Estimated by a model fitted to DFT

With ML-predicted HSE06, we obtain for the (N_{O} + Sc_{Hf}) complex in monoclinic hafnium(IV) oxide (space group No. 14) an Eb (EF at midgap, energy cost of separating the pair) of -0.4 eV.
Calculations on a pair made of substitutional gallium on the silicon site and substitutional vanadium on the silicon site in 4H-carborundum (space group No. 186) with estimated HSE06 yield an Eb (Ga_{Si}⁻ + vanadium_{Si}⁻ ⇌ (Ga_{Si}–vanadium_{Si})²⁻, energy cost of separating the pair) of -0.48 eV.
With surrogate r2SCAN, we obtain for migration of the ruthenium interstitial in θ-aluminum(III) oxide (neutral charge state) a migration barrier of 0.66 eV.